Machine-learning estimates, not calculations

We ran estimated hybrid DFT (HSE06) on Ag on Si's site next to Zn on Si's site in diamond cubic Si (space group Fd-3m) and found that its binding energy (positive if they attract) (between neutral defects) is 1.8 eV. When titanium replacing zirconium adjacent to titanium replacing zirconium in monoclinic ZrO₂ is calculated with estimated hybrid DFT (HSE06), the binding energy (positive if they attract) (between neutral defects) is 0.11 eV. When magnesium replacing copper adjacent to interstitial fluorine in cuprite (Cu₂O) is calculated with ML-hybrid DFT (HSE06), the binding energy (positive if they attract) (Fermi level at the conduction band's bottom) is 0.48 eV. When magnesium replacing silicon adjacent to phosphorus replacing silicon in 3C-SiC is calculated with surrogate hybrid DFT (HSE06), the binding energy (positive if they attract) (Mg_Si(-1) + P_Si(+1) → Mg_Si–P_Si(0)) is 0.67 eV. We ran ML-predicted hybrid DFT (HSE06) on beryllium replacing indium adjacent to manganese replacing indium in zinc-blende InP (space group #216) and found that its binding energy (positive if they attract) (Be_In(-1) + Mn_In(0) → Be_In–Mn_In(-1)) is 0.01 eV. We ran ML-estimated hybrid DFT (HSE06) on fluorine replacing sulfur adjacent to indium replacing zinc in sphalerite (ZnS) and found that its binding energy (positive if they attract) (between neutral defects) is 2.09 eV. We ran ML-predicted hybrid DFT (HSE06) on Lu on Si's site next to Mg on Si's site in α-quartz SiO2 (space group P3221) and found that its binding energy (positive if they attract) (Lu_Si(0) + Mg_Si(+1) → Lu_Si–Mg_Si(+1)) is 2.6 eV. We ran ML-predicted hybrid DFT (HSE06) on I on O's site next to interstitial K in β-Ga2O3 (space group C2/m) and found that its binding energy (positive if they attract) (I_O(+1) + K_i(+1) → I_O–K_i(+2)) is -0.31 eV. We ran ML-hybrid DFT (HSE06) on gallium replacing nitrogen adjacent to a nitrogen antisite on the silicon site in Si₂N₂O (space group #36) and found that its binding energy (positive if they attract) (between neutral defects) is 3.73 eV. When lanthanum replacing hafnium adjacent to sodium replacing hafnium in HfZrO₄ (space group #7) (compositionally ordered alloy) is calculated with surrogate hybrid DFT (HSE06), the binding energy (positive if they attract) (La_Hf(0) + Na_Hf(+1) → La_Hf–Na_Hf(+1)) is 0.7 eV. We ran ML-predicted hybrid DFT (HSE06) on silicon replacing nitrogen adjacent to interstitial chlorine in wurtzite AlN and found that its binding energy (positive if they attract) (Si_N(-1) + Cl_i(-1) → Si_N–Cl_i(-2)) is 0.11 eV. We ran ML-hybrid DFT (HSE06) on the carbon self-interstitial adjacent to interstitial copper in cubic diamond (C) and found that its binding energy (positive if they attract) (Fermi level at mid-gap) is 2.99 eV.